{"compound": "BiInK₂", "space_group": "Pbcm, no. 57", "method": "ML-HSE06", "estimated band gap [eV]": 0.30}
{"compound": "Ga₂BeS₄", "space_group": "I-42m, no. 121", "method": "ML-r²SCAN", "shear modulus [GPa]": 38.5}
{"compound": "amorphous Fe92Al8 oxynitride with 20% N", "method": "ML-r2SCAN with HSE06's shift", "remark": "a learned potential made the glass; this method failed a lab check", "estimated Tauc gap [eV]": 3.37}
{"compound": "C₁₃H₁₃NO₅", "space_group": "Pc, no. 7", "method": "ML-r2SCAN+rVV10", "hole mass [m_e]": 9.5}
{"compound": "ZnScO2", "space_group": "P3", "method": "ML-r²SCAN", "shear modulus [GPa]": 47.7}
{"compound": "a-(SrO)₀.₅₁₇(La₂O₃)₀.₂₄₅(Ta₂O₅)₀.₀₇₉(SiO₂)₀.₁₅₉", "method": "ML-r²SCAN", "remark": "a learned potential made the glass", "estimated gap with tail states [eV]": 3.88}
{"compound": "PtRbCa", "space_group": "R3m, no. 160", "method": "ML-r2SCAN+rVV10", "estimated band gap [eV]": 0.00}
{"compound": "W₁₆Ta₂CdGa₄C₁₂Bi₄", "space_group": "P-3m1, no. 164", "method": "ML-r2SCAN+rVV10", "formation energy [eV per atom]": -0.16}
{"compound": "Ni₁₂FeTi₃", "space_group": "P4/mmm, no. 123", "method": "ML-r²SCAN", "plasma frequency [eV]": 2.28}
{"compound": "C₁₈H₈O₂Mo₂", "space_group": "P1, no. 1", "method": "ML-r2SCAN+rVV10", "mean electron effective mass [electron masses]": 3.8}
{"compound": "spinel MgSc₂S₄(110) with a cubic Ca(110) overlayer", "method": "ML-r2SCAN+rVV10", "remark": "this method failed a lab check", "work of separation [J/m²]": 1.59}
{"compound": "trigonal GaPO₄(10-12)/cubic Sc₂O₃(110) interface", "method": "ML-r2SCAN+rVV10 with HSE06 band edges", "valence offset (film less substrate) [eV]": -1.23}
{"compound": "tetragonal CuInSe₂(110) with a stannite-type Cu₂CdGeTe₄(001) overlayer", "method": "ML-r2SCAN+rVV10", "remark": "this method failed a lab check", "work of separation [J/m²]": 0.45}
{"compound": "PtNd₂BaO₅(111) slab", "space_group": "C2, no. 5", "system": "from the bulk band edges", "method": "ML-r²SCAN", "remark": "4f levels left out", "ionization potential [eV]": 4.47}
{"compound": "stack of two VAsSe₃ monolayers", "method": "ML-r2SCAN+rVV10", "remark": "this method failed a lab check", "work of separation [J/m²]": 0.307}
{"compound": "V₃Ir/AlN(000-1) interface", "method": "ML-r2SCAN with HSE06 band edges", "remark": "this method failed a lab check", "electron barrier [eV]": 2.38}